Learned estimates of DFT results for known or invented materials

Calculations on an AgSr(110) slab in Pm3̄m with ML-RPBE yield a ΔE_S (RPBE) of -2.21 eV. Calculations on the (001) surface of SmPd2Ta2 in I4/mmm with ML-RPBE yield a ΔE_O (RPBE) of -2.08 eV. Calculations on an Ir₁₅WP₄(115) slab in P4/mmm with an ML model of the study of adsorption in HSE06+D4 (starting from r2SCAN+rVV10's structures) yield a ΔE_ads of O (HSE06-D4) of -0.40 eV. Calculations on an Al₃Ni₉C(103) slab in P4/mmm with an ML model of the study of adsorption in HSE06+D4 (starting from r2SCAN's structures) yield a ΔE_ads of H (HSE06-D4) of -1.07 eV. Calculations on the (102) surface of NbV3Mo6 in P-1 with ML-r2SCAN yield an Ead of O using r²SCAN of -2.52 eV. Calculations on the (112) surface of HfCuP2 in P4/nmm with ML-RPBE yield a ΔE_O (RPBE) of -0.52 eV. With an ML model of the study of adsorption in HSE06+D4 (starting from r2SCAN's structures), we obtain for a SNbZn₂(110) slab in Fm3̄m an energy of adsorption of H₂O from the D4-corrected HSE06 hybrid functional of -0.67 eV. Calculations on a CsOCl₄(001) slab in P2₁/c with ML-RPBE yield a ΔE_H (RPBE) of 0.05 eV. With ML-r2SCAN, we obtain for the (113) surface of Cu13Bi2 in P-1 an adsorption energy of OOH calculated with the r²SCAN functional of 3.34 eV. With an ML model of the study of adsorption in HSE06 (starting from r2SCAN's structures), we obtain for the (111) surface of ScZr5Rh6 in Cmmm an E_ads(S) from HSE06 of -2.99 eV. With ML-RPBE, we obtain for a Mg₂Ni₉Al(104) slab in P4/mmm an adsorption energy of OH calculated with the RPBE functional of -0.56 eV. With ML-RPBE, we obtain for a CoCuTe₂(011̄2) slab in P3̄m1 a ΔE_C (RPBE) of 3.94 eV. With ML-RPBE, we obtain for a κ-Mo₄Hf₉B(101̄0) slab a ΔE_H (RPBE) of -1.03 eV. With an ML model of the study of adsorption in HSE06+D4 (starting from r2SCAN's structures), we obtain for a CoRuB₂(110) slab in Pmc2₁ a ΔE_ads of O (HSE06-D4) of -0.62 eV. Calculations on an In₃PdSr(001) slab in I4mm with ML-RPBE yield a ΔE_C (RPBE) of 3.68 eV. With ML-r2SCAN, we obtain for a Ta₆Ga₂Ni₃GeIr₆(101̄1) slab in P6₃/mmc an Ead of O using r²SCAN of -2.06 eV.